Se2 Sr1 Te2 Tl2 [P1], (100) slab
functional: an ML model of the study of adsorption in HSE06 (starting from r2SCAN's structures)
adsorption energy E_ads of CO calculated with the HSE06 hybrid functional: -0.1 eV

Ge2 Yb1 [P-3m1], (0001) slab
functional: an ML model of the study of adsorption in HSE06+D4 (starting from r2SCAN's structures)
HSE06+D4 adsorption energy of hydrogen: -0.3 eV

O8 Ru3 Ti1 [Immm], (010) slab
functional: ML-RPBE
RPBE adsorption energy of N: 1.4 eV

Ag1 Au4 Ca2 Pt7 [R-3m], (11-20) slab
functional: ML-r2SCAN
ΔE_ads(OOH) at the r²SCAN level: 2.9 eV

Cu1 Ge2 Zr2 [P4/mbm], (211) slab
functional: an ML model of the study of adsorption in HSE06+D4 (starting from r2SCAN's structures)
HSE06+D4 adsorption energy of oxygen: -2.4 eV

Sr2TiO4 [P21/c], (10-1) surface
functional: ML-RPBE
RPBE adsorption energy of N: 2.0 eV

N1 Sn3 Th1 [P4/nmm], (100) slab
functional: ML-RPBE
RPBE adsorption energy of H: -0.1 eV

Cu2 In1 Ru1 Sb1 [P6_3/mmc], (10-10) slab
functional: ML-RPBE
RPBE adsorption energy of N: 1.0 eV